Estimated by a model fitted to DFT

the NiF2 (101) [P4_2/mnm]/CuInSe2 (101) [I-42d] interface was studied in ML-estimated r²SCAN+rVV10, where its interface separation energy equals 0.5 J m-2.
Pa-3 PdAs2(111) on P-6m2 WN(0001) was studied in ML-estimated r²SCAN+rVV10, where its interface separation energy equals 3.7 J m-2.
Within ML-estimated r²SCAN+rVV10, the Pt3Si (11-1) [C2/m]/CuAl2 (110) [I4/mcm] interface is found to have an interface separation energy of 3.8 J m-2.
Within ML-estimated r²SCAN+rVV10, the CdF2 (110) [Fm-3m]/Li2Se (111) [Fm-3m] interface is found to have an interface separation energy of 1.2 J m-2.
Within ML-estimated r²SCAN+rVV10, the B13C2 (01-12) [R-3m]/NiO (100) [Fm-3m] interface (remark: this method failed a lab check: work of separation) is found to have an interface separation energy of 1.3 J m-2.
Cmcm TaB(001) on I4/mmm In(001) was studied in ML-estimated r²SCAN+rVV10, where its interface separation energy equals 2.4 J m-2.
Within ML-estimated r²SCAN+rVV10, the Sr (10-11) [P6_3/mmc]/MoC (10-10) [P-6m2] interface is found to have an interface separation energy of 2.6 J m-2.
the Ni3C (11-23) [R-3c]/Co2Si (100) [Pnma] interface was studied in ML-estimated r²SCAN+rVV10, where its interface separation energy equals 4.3 J m-2.
the LaYO3 (100) [Pnma]/TiCoSb (110) [F-43m] interface was studied in ML-estimated r²SCAN+rVV10, where its interface separation energy equals 2.1 J m-2.
Within ML-estimated r²SCAN+rVV10, the TiTc (110) [Pm-3m]/KErTe2 (10-14) [R-3m] interface (remark: this method failed a lab check: work of separation) is found to have an interface separation energy of 1.6 J m-2.
Within ML-estimated r²SCAN+rVV10, the NbP (001) [I4_1md]/Sn (100) [I4_1/amd] interface is found to have an interface separation energy of 3 J m-2.
the KNbO3 (010) [Amm2]/PbTiO3 (110) [Pm-3m] interface was studied in ML-estimated r²SCAN+rVV10, where its interface separation energy equals 2.5 J m-2.
Within ML-estimated r²SCAN+rVV10, the Ga2AsP (001) [P-4m2] [zincblende (100)]/YNiSb (100) [F-43m] interface is found to have an interface separation energy of 1.5 J m-2.
Within ML-estimated r²SCAN+rVV10, P63mc MgTe(11-20) on R3c BiAlO3(11-20) is found to have an interface separation energy of 1 J m-2.
the ZrTe (10-10) [P-6m2]/Ti2N (210) [P4_2/mnm] interface was studied in ML-estimated r²SCAN+rVV10, where its interface separation energy equals 1.7 J m-2.
Within ML-estimated r²SCAN+rVV10, I4/mmm NbGa3(001) on Pca21 CoAsS(010) (remark: this method failed a lab check: work of separation) is found to have an interface separation energy of 2.2 J m-2.